Values estimated by a neural network for real and hypothetical materials.

Calculations on tetragonal AsCa4Sn (space group P4/mmm, #123) with ML-r2SCAN yield an estimated Eg of 0.00 eV.

Calculations on tetragonal Ga2NaTe4Tl (space group I422, #97) with ML-r2SCAN+rVV10 yield an estimated Eg of 1.11 eV.

With ML-r2SCAN, we obtain for tetragonal C2Nd2O13Tb4 (space group I4, #79) (remark: 4f levels left out) an estimated Eg of 4.81 eV.

Calculations on orthorhombic FO7W3 (space group Cmmm, #65) with ML-r2SCAN+U yield an estimated Eg of 0.00 eV.